# Properties predicted by machine learning (not first-principles results)

Calculations on ordered Al0.25In0.75Zn4Au (P4/mmm, no. 123) with ML-r2SCAN meta-GGA yield a square root of the mean-square Fermi velocity of 11 ×10⁵ m/s.
Calculations on Sm2Ti3Ga8Ge3 (R3, no. 146) with ML-r2SCAN meta-GGA yield a square root of the mean-square Fermi velocity of 3.9 ×10⁵ m/s.
Calculations on NbNi6Te2 (I4mm, no. 107) with ML-r2SCAN meta-GGA yield a square root of the mean-square Fermi velocity of 2.9 ×10⁵ m/s.
With ML-r2SCAN meta-GGA, we obtain for Fe14CuGeAs6Pd9 (P4/mmm, no. 123) a square root of the mean-square Fermi velocity of 3.5 ×10⁵ m/s.
With ML-r2SCAN meta-GGA, we obtain for Sc3GeC (Pm-3m) a square root of the mean-square Fermi velocity of 3.9 ×10⁵ m/s.
Calculations on Zn6In3Ni2Au (P-62m, no. 189) with ML-r2SCAN meta-GGA yield a square root of the mean-square Fermi velocity of 9 ×10⁵ m/s.
Calculations on Ag3ZnGa3 (P63/m, no. 176) with ML-r2SCAN meta-GGA yield a square root of the mean-square Fermi velocity of 9 ×10⁵ m/s.
With ML-r2SCAN meta-GGA, we obtain for CrNiPt6 (P4/mmm) a square root of the mean-square Fermi velocity of 3.2 ×10⁵ m/s.
Calculations on LaYAsTe (R3m, no. 160) with ML-r²SCAN+rVV10 yield a square root of the mean-square Fermi velocity of 5.9 ×10⁵ m/s.
Calculations on ZnFePd4Rh2 (I4/mmm) with ML-r2SCAN meta-GGA yield a square root of the mean-square Fermi velocity of 4.1 ×10⁵ m/s.
With ML-r2SCAN meta-GGA, we obtain for YCoNiPt2 (I-4m2, no. 119) a square root of the mean-square Fermi velocity of 3.7 ×10⁵ m/s.
Calculations on Au5InSn (P4/mmm, no. 123) with ML-r2SCAN meta-GGA yield a square root of the mean-square Fermi velocity of 11 ×10⁵ m/s.
Calculations on Ti2PdZn3 (Cmmm, no. 65) with ML-r2SCAN meta-GGA yield a square root of the mean-square Fermi velocity of 3.8 ×10⁵ m/s.
With ML-r2SCAN meta-GGA, we obtain for CaHf8Rh3Au3 (I4/mmm, no. 139) a square root of the mean-square Fermi velocity of 3.4 ×10⁵ m/s.
Calculations on TiAg2 (P4/nmm, no. 129) with ML-r2SCAN meta-GGA yield a square root of the mean-square Fermi velocity of 5.9 ×10⁵ m/s.
With ML-r2SCAN meta-GGA, we obtain for La10Zn2GePt (C2/m) a square root of the mean-square Fermi velocity of 2.5 ×10⁵ m/s.
With ML-r2SCAN meta-GGA, we obtain for Ti2InSe (P63/mmc, no. 194) a square root of the mean-square Fermi velocity of 2.7 ×10⁵ m/s.
With ML-r2SCAN meta-GGA, we obtain for LiCo6Ge6 (P6/mmm, no. 191) a square root of the mean-square Fermi velocity of 4.5 ×10⁵ m/s.
With ML-r2SCAN meta-GGA, we obtain for Hf3MoZn2 (P-3m1, no. 164) a square root of the mean-square Fermi velocity of 3.1 ×10⁵ m/s.
With ML-r2SCAN meta-GGA, we obtain for Ta4Mg3Si (P21/m) a square root of the mean-square Fermi velocity of 3.8 ×10⁵ m/s.
Calculations on CoRh2Se4 (P41212, no. 92) with ML-r2SCAN meta-GGA yield a square root of the mean-square Fermi velocity of 1.7 ×10⁵ m/s.
With ML-r2SCAN meta-GGA, we obtain for URu4In (F-43m, no. 216) a square root of the mean-square Fermi velocity of 2.2 ×10⁵ m/s.
With ML-r2SCAN meta-GGA, we obtain for La2InIr3As4 (P-4m2) a square root of the mean-square Fermi velocity of 5.4 ×10⁵ m/s.
Calculations on Sr4Mg20Cu5Pt3 (Cmmm, no. 65) with ML-r2SCAN meta-GGA yield a square root of the mean-square Fermi velocity of 5.4 ×10⁵ m/s.
Calculations on SrAu4Ge2 (C2/m) with ML-r2SCAN meta-GGA yield a square root of the mean-square Fermi velocity of 7.4 ×10⁵ m/s.
Calculations on Y2MnSi (Amm2, no. 38) with ML-r2SCAN meta-GGA yield a square root of the mean-square Fermi velocity of 3.0 ×10⁵ m/s.
With ML-r2SCAN meta-GGA, we obtain for Th3Nb3O4 (Amm2, no. 38) a square root of the mean-square Fermi velocity of 3.9 ×10⁵ m/s.
Calculations on In4SnAs3Au4 (Cm, no. 8) with ML-r²SCAN+rVV10 yield a square root of the mean-square Fermi velocity of 7.3 ×10⁵ m/s.
With ML-r2SCAN meta-GGA, we obtain for Sc3MgN (C2/m, no. 12) a square root of the mean-square Fermi velocity of 2.2 ×10⁵ m/s.
Calculations on Zr2Ti3Ni3Pd3 (Ibca, no. 73) with ML-r2SCAN meta-GGA yield a square root of the mean-square Fermi velocity of 2.3 ×10⁵ m/s.
Calculations on Y2Th7Si19 (P-31m, no. 162) with ML-r2SCAN meta-GGA yield a square root of the mean-square Fermi velocity of 4.8 ×10⁵ m/s.
With ML-r2SCAN meta-GGA, we obtain for LaPt5C5 (C2/m, no. 12) a square root of the mean-square Fermi velocity of 4.4 ×10⁵ m/s.